Output of a DFT surrogate for materials that may not exist:

[ML-DD-RSH-CAM] LiCaAs [Fmmm], As vacancy (remark: further charges may be stable): transition level above valence band (+1/0) = 1.65 eV
[ML-r2SCAN+rVV10, quasi-harmonic to first order] Mg16BiAs15 [I-43m]: mean linear thermal expansion at 300 K by r2SCAN = 8.7 10⁻⁶/K
[ML-DFT (r2SCAN)] FeCo5Ge2 [Fd-3m]: plasma frequency = 5.20 eV
[ML-r2SCAN with HSE06's shift] amorphous Nb61Ti20Hf19 oxide (remark: a learned potential made the glass; this method failed a lab check): estimated Tauc gap = 4.17 eV
[ML-DFT (r2SCAN)] amorphous Ta41Al34Si25 oxide (remark: a learned potential made the glass): estimated gap with tail states = 3.75 eV
[ML-hybrid DFT (HSE06)] Lu₂Sn₂O₇ [#227]: electronic permittivity = 3.87
[ML-r2SCAN+rVV10 with HSE06 band edges] zinc oxide (101̄0)/beryllium telluride (110): valence offset (film less substrate) = -2.21 eV
[ML-hybrid DFT (HSE06)] Ce₃N₄ [#220]: estimated band gap = 2.09 eV
[ML-r2SCAN+rVV10] Y₂TaTe₅ [#194]: plasma frequency = 1.83 eV
[ML-r2SCAN with HSE06 band edges] HfO₂ [#29], La substitutional on Hf (LaHf), in the growth environment that most promotes this defect (remark: further charges may be stable): formation energy with Fermi level in mid gap = 0.70 eV
[ML-DFT (r2SCAN)] Pd₅In₂Ga [#134]: bulk modulus = 151 GPa
[ML-DFT (r2SCAN)] Mn₂SiBi [#62]: energy of formation = -0.02 eV per atom
[ML-r2SCAN with HSE06 band edges] Zr2Rh on Si(001), with segregated Ti (remark: this method failed a lab check): electron barrier = 0.32 eV
[ML-GW (G₀W₀@r2SCAN)] MgZnSi₂As₄ [#82]: estimated band gap = 2.03 eV
[ML-r2SCAN+rVV10] La5CO4 [Fddd]: bulk modulus = 125 GPa
[ML-DFT (r2SCAN)] FrNiO₂ [#64]: energy of formation = -1.20 eV per atom
[ML-r2SCAN+D3] amorphous arsenic-antimony-selenium-sulfur (46 at.% As, 8 at.% Sb, 15 at.% Se and 31 at.% S) (remark: a learned potential made the glass): formation energy = -0.02 eV/atom
[ML-r2SCAN+rVV10 with HSE06 band edges] BaMg₂As₂(0001)/AlInAs₂(001) [zincblende (100)]: valence offset (film less substrate) = -0.19 eV
[ML-r2SCAN+rVV10 with HSE06 band edges] P42/mnm ZnSb2O6(100) on P21/c As2Se3(010): valence offset (film less substrate) = -2.79 eV
[ML-r2SCAN+rVV10] Ga₈Br₇Cl₄F [#14]: hole mass = 2.56 m_e
[ML-r2SCAN+rVV10] Na₂LiVO₄ [#82]: shear modulus = 20.9 GPa
[ML-rev-vdW-DF2] CaAgCuCl₄ [#65]: estimated band gap = 1.52 eV
[ML-DFT (r2SCAN)] Ca3Al2P9N19 [R3]: hole mass = 3.00 m_e
[ML-r2SCAN+rVV10] P6/mmm YSi2(10-11) on Pbcn W2C(010) (remark: this method failed a lab check): work of separation = 3.67 J/m²